Surrogate-model predictions

Within ML-HSE06, Lu occupying one Mg site next to the O vacancy in MgO (Fm-3m) is found to have a binding energy in the neutral charge state of 0.78 eV.